Learned estimates of DFT results for known or invented materials

ML-r2SCAN+rVV10 run on a-Hf0.64Ga0.36Ox (remark: a learned potential made the glass) finished: ΔE_f = -3.17 eV/atom
ML-r2SCAN+rVV10 run on amorphous Si11Ag13La76 (remark: a learned potential made the glass) finished: ΔE_f = -0.18 eV/atom
ML-r2SCAN+rVV10 run on amorphous Sn42Ga32Sb26 oxide (remark: a learned potential made the glass) finished: ΔE_f = -1.77 eV/atom
ML-r2SCAN+rVV10 run on amorphous La63Zr25Al12 oxide (remark: a learned potential made the glass) finished: ΔE_f = -3.66 eV/atom
ML-r²SCAN run on Ca0.74Zn0.14Cu0.12 amorphous alloy (remark: a learned potential made the glass) finished: ΔE_f = 0.02 eV/atom
ML-r2SCAN+rVV10 run on a-C0.46H0.34Al0.2 (ρ = 1.958 g/cm³) (remark: a learned potential made the glass) finished: ΔE_f = 0.10 eV/atom
ML-r²SCAN run on amorphous W60Hf15Si25 (remark: a learned potential made the glass) finished: ΔE_f = 0.04 eV/atom
ML-r2SCAN+rVV10 run on amorphous silicon aluminum zirconium oxynitride (Si0.66Al0.22Zr0.12O1.47N0.28) (remark: a learned potential made the glass) finished: ΔE_f = -2.73 eV/atom
ML-r²SCAN run on Zr0.51Zn0.38Co0.11 amorphous alloy (remark: a learned potential made the glass) finished: ΔE_f = -0.13 eV/atom
ML-r2SCAN+rVV10 run on a-La0.68Ca0.32Ox (remark: a learned potential made the glass) finished: ΔE_f = -3.45 eV/atom
ML-r2SCAN+rVV10 run on amorphous silicon calcium oxynitride (Si0.77Ca0.23O1.354N0.277) (remark: a learned potential made the glass) finished: ΔE_f = -2.72 eV/atom
ML-r2SCAN+rVV10 run on a-Hf0.65Ca0.2Zr0.15Ox (remark: a learned potential made the glass) finished: ΔE_f = -3.68 eV/atom
ML-r2SCAN+rVV10 run on a-Mg0.8Y0.17Ba0.03Ox (remark: a learned potential made the glass) finished: ΔE_f = -3.03 eV/atom
ML-r2SCAN+rVV10 run on amorphous B51Si42Ti7 oxide (remark: a learned potential made the glass) finished: ΔE_f = -2.78 eV/atom
ML-r2SCAN+rVV10 run on amorphous Si67La29B4 oxide (remark: a learned potential made the glass) finished: ΔE_f = -3.21 eV/atom
ML-r2SCAN+rVV10 run on amorphous In22As10Te35Se33 (remark: a learned potential made the glass) finished: ΔE_f = -0.24 eV/atom
ML-r²SCAN run on Co0.57Ta0.43 amorphous alloy (remark: a learned potential made the glass) finished: ΔE_f = 0.03 eV/atom
ML-r2SCAN+rVV10 run on amorphous silicon boron yttrium oxynitride (Si0.66B0.26Y0.08O0.563N0.845) (remark: a learned potential made the glass) finished: ΔE_f = -1.75 eV/atom
ML-r2SCAN+rVV10 run on a-Hf0.9Lu0.1Ox (remark: a learned potential made the glass) finished: ΔE_f = -3.74 eV/atom
ML-r2SCAN+rVV10 run on a-Te0.62As0.21Sb0.09Ga0.08 (remark: a learned potential made the glass) finished: ΔE_f = 0.01 eV/atom
ML-r2SCAN+rVV10 run on a-Al0.59Ta0.41Ox (remark: a learned potential made the glass) finished: ΔE_f = -3.12 eV/atom
ML-r2SCAN+rVV10 run on a-Te0.71Ge0.18Si0.11 (remark: a learned potential made the glass) finished: ΔE_f = 0.05 eV/atom
ML-r2SCAN+rVV10 run on amorphous silicon tin scandium oxynitride (Si0.67Sn0.18Sc0.15O0.77N0.77) (remark: a learned potential made the glass) finished: ΔE_f = -1.90 eV/atom
ML-r2SCAN+rVV10 run on a-Se0.38Si0.28Te0.18Ge0.16 (remark: a learned potential made the glass) finished: ΔE_f = -0.17 eV/atom